None of the values below was calculated or measured; each is a machine-learned estimate of what the named method would yield. Some random noise has been added.

This section concerns a single scandium interstitial at the interface that SiGe(001) forms with Sc₃Si₅ (AlB2 type with ordered vacancies) (remark: an idealized interface), whose minimum segregation energy (interface minus semiconductor interior, at the most favourable site) in ML-predicted r²SCAN is about -2.7 eV.
If you need the energy of segregation (dopant at the optimal interface site minus dopant in the semiconductor) for a single niobium interstitial located at the Si(110)/YCu₅ boundary (remark: an idealized interface), ML-predicted r²SCAN gives -1.6 eV.
Within the ML-predicted r²SCAN approximation, the interface segregation energy for substitutional boron at the Si(110) face beneath a layer of V (bcc) (remark: an idealized interface) takes the value -1.3 eV.
Checked the ML-predicted r²SCAN segregation energy (negative when the best interface site is more stable than a site inside the semiconductor) for the sodium interstitial at the interface of Si(001) with an overlayer of Cr (bcc) (remark: an idealized interface) and got about -1.90 eV.
The predicted segregation energy per atom (most stable interface position minus a position inside the semiconductor) for Cr₃Ge (A15) on Ge(111) with an extra niobium atom between lattice sites at the interface (remark: an idealized interface), using ML-predicted r²SCAN, is -2.92 eV.
Evaluating the interface segregation energy (lowest-energy interface site minus semiconductor bulk site) for the ZrGe (FeB type)/Si(111) heterointerface hosting the F_i defect (remark: an idealized interface) with ML-predicted r²SCAN gives -1.2 eV.
The ML-predicted r²SCAN interface segregation energy for Ni₃Ge (Cu3Au type) on Si(111) with a substitutional nitrogen atom at the interface (remark: an idealized interface) is -1.65 eV.
The short answer is that the ML-predicted r²SCAN interfacial segregation energy (energy at the preferred interface site, taking the semiconductor interior as zero) for an interface between V₃Ge (relaxed from COD 1538974) and Si(111) containing the Ge_Si substitutional defect (remark: an idealized interface) is 0.19 eV.
Question: For a single tungsten interstitial located at the Si(111)/Zr₅Ge₃ boundary (remark: an idealized interface), what is the segregation energy (final minus initial energy as the dopant leaves the semiconductor interior for the best interface site) in ML-predicted r²SCAN? Answer: -3.2 eV.
The ML-predicted r²SCAN data give the energy of segregation (dopant at the optimal interface site minus dopant in the semiconductor) for one magnesium atom in place of a host Si atom at the buried interface of ScNi-covered Si(001) (remark: an idealized interface) as about -4.2 eV.
For the interface segregation energy of an interface between YPt₃ (relaxed from COD 1537937) and Ge(111) containing substitutional bismuth (remark: an idealized interface), ML-predicted r²SCAN yields about -1.24 eV.
